Surrogate-model predictions

| Formula | Symmetry | System | Method | Remark | Result |
|---|---|---|---|---|---|
| alpha-quartz SiO2 | P3221 | Mg substituting for Si paired with a C interstitial | estimated HSE06 | shallow levels aren't counted | position of the 0/-1 level above the VBM 3.74 eV |
| 4H-SiC | - | +3 state of N_C with a neighbouring V_C | ML-HSE06 | - | long-range migration barrier 4.56 eV |
| InGaZnO4 | P2/m | Mg_Ga-Ta_Zn pair, an ordered alloy | ML-estimated HSE06 | - | pair binding energy (Mg_Ga(-1) + Ta_Zn(+3) → Mg_Ga–Ta_Zn(+2)) 1.07 eV |
| zincite (ZnO) | - | complex formed by the Zn vacancy and a vanadium interstitial | ML-estimated HSE06 | shallow levels aren't counted | charge-state transition level (0/+1) referenced to the VBM 2.27 eV |